Surrogate-model predictions

At the surrogate r2SCAN+rVV10 level, Fd-3m LaRh2(100) on P63/mmc Ru(10-10) shows a work of separation of 4 J/m².